Within ML-r2SCAN meta-GGA, IrCr23Ge48 (C222) is found to have a predicted E_gap of 0.00 eV.
NiSi2 on BAs(110) was studied in ML-r2SCAN meta-GGA, where its interfacial energy γ equals 1.22 J m-2.
Within ML-r2SCAN meta-GGA, BaAgVTe3 (P21/m) is found to have a bulk resistivity at room temperature of 165 uOhm cm.
Within ML-DFT (PBEsol), the Pd2NbTe3(001) surface (No. 11) is found to have a surface energy σ of 0.15 J m-2.
amorphous Zr58Ni42 was studied in ML-r2SCAN meta-GGA (remark: a learned potential made the glass), where its density ρ equals 7.33 g cm⁻³.
GaSc3Zr2Mg2O12 (No. 193) was studied in ML-r2SCAN meta-GGA, where its electronic dielectric constant equals 4.02.
Within ML-r2SCAN+D4, the Ti4As3(310) surface (No. 220) is found to have a surface energy σ of 1.52 J m-2.
Within ML-DFT (PBEsol), HgV4O10 (C2/m) is found to have a bulk resistivity at room temperature of 82 uOhm cm.
Within ML-r2SCAN+rVV10, the UCa2Rb3Te6(100) surface (No. 12) is found to have an ionization energy of 4.05 eV.
Within ML-r2SCAN with HSE06 band edges, YCu2 on SiGe(110) (remark: this method failed a lab check) is found to have a Schottky barrier height for electrons of 0.56 eV.
Within ML-r2SCAN meta-GGA, the (100) surface of Fe3Rh4In (I4/mmm) is found to have a vacuum work function of 4.63 eV.
Within ML-r2SCAN+rVV10, a-Al23.5B17.7O52.9N5.9 (remark: a learned potential made the glass) is found to have a density ρ of 2.67 g cm⁻³.
A substitutional iron impurity at the aluminum site in AlCa3Na3P4 (No. 186) was studied in an ML model of the study of a defect (r2SCAN, against HSE06's band edges) (remark: further charges may be stable), where its defect formation enthalpy at mid-gap EF under the growth conditions most favourable to the defect equals 0.31 eV.
Within ML-HSE06 hybrid DFT, the tellurium vacancy in GaNaTe2 (No. 43) (remark: further charges may be stable) is found to have a trap level Et − Ev (0/-) of 1.58 eV.
Within an ML model of a dielectric-dependent hybrid + spin-orbit coupling, BaTi0.5Ge0.5O3/AgTaO3 on CaZr0.75Ti0.25O3(001) (remark: this method failed a lab check) is found to have a conduction band discontinuity ΔEc (positive if higher in AgTaO3) of -0.51 eV.
Within ML-r2SCAN+rVV10, monolayer PdS2/Nb2CS2 is found to have a work of separation without relaxation of 0.30 J m-2.